| Compound | Space group | Case | Functional | Remark | ΔEf(q = +1) with the Fermi energy at the VBM [eV] |
|---|---|---|---|---|---|
| Cu2CdGeSe2S2 | C2 | interstitial H, in the growth that favours it most | ML-r2SCAN with HSE06 band edges | further charges may be stable | 0.92 |
| SrLa₂ZnS₅ (strontium lanthanum zinc sulfide) | I4/mcm, no. 140 | La-on-Zn antisite defect, at the chemical potential limit most favorable to the defect | ML-r2SCAN with HSE06 band edges | further charges may be stable | 1.03 |
| MgZnO2 | R-3m | F on O's site, in the growth that favours it most | ML-r2SCAN with HSE06 band edges | further charges may be stable | -2.29 |
| Li₂P₂Se₆ | C2/m, no. 12 | Sm-for-Li substitution, at the chemical potential limit most favorable to the defect | ML-r2SCAN with HSE06 band edges | further charges may be stable | 0.95 |
| BiInTeS2 | P21/m | Sn on Bi's site, in the growth that favours it most | ML-r2SCAN+rVV10 with HSE06 band edges | further charges may be stable | -0.22 |
| Rb2PbNb2O7 | Imm2 | Sr on Rb's site, in the growth that favours it most | ML-r2SCAN with HSE06 band edges | further charges may be stable | -2.49 |
| CaBe₂S₃ (calcium beryllium sulfide) | Fdd2, no. 43 | Al-for-Be substitution, at the chemical potential limit most favorable to the defect | ML-r2SCAN with HSE06 band edges | further charges may be stable | -1.97 |
| PbTe (lead telluride) | Fm3̄m, no. 225 | Co-for-Pb substitution, at the chemical potential limit most favorable to the defect | ML-r2SCAN+rVV10 with HSE06 band edges | further charges may be stable | 1.29 |
| Cd₄TeSeS₂ | I4̄2m, no. 121 | As-for-Se substitution, at the chemical potential limit most favorable to the defect | ML-r2SCAN+rVV10 with HSE06 band edges | further charges may be stable | 1.08 |
| Tl2ZnSiTeS3 | Cm | N on S's site, in the growth that favours it most | ML-r2SCAN with HSE06 band edges | further charges may be stable | 3.17 |
| Ra2YSbO6 | P21/c | Ra on Y's site, in the growth that favours it most | ML-r2SCAN with HSE06 band edges | further charges may be stable | 2.21 |
| Hf₃ZrS₈ (hafnium zirconium sulfide) | R3̄m, no. 166 | Mg-for-Hf substitution, at the chemical potential limit most favorable to the defect | ML-r2SCAN+rVV10 with HSE06 band edges | further charges may be stable | 2.11 |
| MgZn7O8 | Cm | Cl on O's site, in the growth that favours it most | ML-r2SCAN with HSE06 band edges | further charges may be stable | -1.69 |
| WTe₂ (tungsten telluride) | P6₃/mmc, no. 194 | Mg-for-W substitution, at the chemical potential limit most favorable to the defect | ML-r2SCAN+rVV10 with HSE06 band edges | further charges may be stable | 2.08 |
| Li2ZnZrS4 | I-42m | Zn on Li's site, in the growth that favours it most | ML-r2SCAN with HSE06 band edges | further charges may be stable | -1.86 |
| La₂Sn₂O₅ (lanthanum tin oxide) | Cmme, no. 67 | La-on-Sn antisite defect, at the chemical potential limit most favorable to the defect | ML-r2SCAN with HSE06 band edges | further charges may be stable | 0.28 |
| Al6Ge5 | R-3c | N on Ge's site, in the growth that favours it most | ML-r2SCAN with HSE06 band edges | further charges may be stable | 3.09 |
| RbTlPdBr₄ (rubidium thallium palladium bromide) | Pmmm, no. 47 | Pd vacancy, at the chemical potential limit most favorable to the defect | ML-r2SCAN+rVV10 with HSE06 band edges | further charges may be stable | 1.54 |
| Ba₂NbBO₆ | P6₃mc, no. 186 | Nb-on-Ba antisite defect, at the chemical potential limit most favorable to the defect | ML-r2SCAN with HSE06 band edges | further charges may be stable | -0.40 |
| Ag₂CdSiTe₄ | I4̄2m, no. 121 | Li in an interstitial position, at the chemical potential limit most favorable to the defect | ML-r2SCAN+rVV10 with HSE06 band edges | further charges may be stable | 0.24 |
| PdSi₃Ge₂ | P1, no. 1 | Te-for-Ge substitution, at the chemical potential limit most favorable to the defect | ML-r2SCAN with HSE06 band edges | further charges may be stable | 1.24 |
| Bi₂Ge₃S₉ | P6₃/m, no. 176 | Sb-for-Ge substitution, at the chemical potential limit most favorable to the defect | ML-r2SCAN with HSE06 band edges | further charges may be stable | -0.43 |
| YSc₃O₆ (yttrium scandium oxide) | P2₁/m, no. 11 | F-for-O substitution, at the chemical potential limit most favorable to the defect | ML-r2SCAN with HSE06 band edges | further charges may be stable | -3.90 |
| Cs₂WO₄ (cesium tungsten oxide) | C2/m, no. 12 | native O interstitial, at the chemical potential limit most favorable to the defect | ML-r2SCAN with HSE06 band edges | further charges may be stable | 1.24 |